## BaCu6Ag10Sn2Au16 (P-4m2)
ML-r2SCAN results
formation energy: -0.10 eV/atom

## triclinic Co₂RhSSn₂Zn₂ (P1)
ML-r2SCAN results
formation energy: -0.21 eV/atom

## hexagonal B₄Na₃S₁₂Y₃ (P6₃mc)
ML-r2SCAN+rVV10 results
formation energy: -1.39 eV/atom

## rhombohedral CaCu₄Sb₅Sr (R3̄m)
ML-r2SCAN+rVV10 results
formation energy: -0.40 eV/atom